CrAl<sub>12</sub> [P-3m1, trigonal] was studied in ML-r²SCAN, where its wavelength (dip in reflectance) equals 558 nm. Within ML-r2SCAN+rVV10, LaPtAl<sub>4</sub> [Cmcm, orthorhombic] is found to have a wavelength (dip in reflectance) of 553 nm. Ga3Bi2 [R-3c] was studied in ML-r2SCAN+rVV10, where its wavelength (dip in reflectance) equals 558 nm. Within ML-r²SCAN, La<sub>4</sub>Rh<sub>2</sub>N [I4/mmm, tetragonal] is found to have a wavelength (dip in reflectance) of 575 nm.